# Approximate values from a learned model for known or invented materials

[ML-r2SCAN meta-GGA] LaTi₉Al₂Ge₉ (I4̄2m): plasma frequency = 1.97 eV
[ML-r2SCAN meta-GGA] La3Pt7Ga2 (R-3m): plasma frequency = 3.28 eV
[ML-r2SCAN meta-GGA] Zr2AgZn16 (R3m): plasma frequency = 3.74 eV
[ML-r2SCAN meta-GGA] Sc₄Ir₂Fe₃ (P3̄m1): plasma frequency = 2.72 eV
[ML-r2SCAN+rVV10] Na₂PaPuS₄ (P2/m): plasma frequency = 0.92 eV
[ML-r2SCAN meta-GGA] Mg₂In₅PtAu₂ (Cm): plasma frequency = 5.52 eV
[ML-r2SCAN+U] Mn3Ta(PO4)6 (Cm): plasma frequency = 0.49 eV
[ML-r2SCAN meta-GGA] Dy₂O₃PdSb₄ (P4̄m2): plasma frequency = 4.40 eV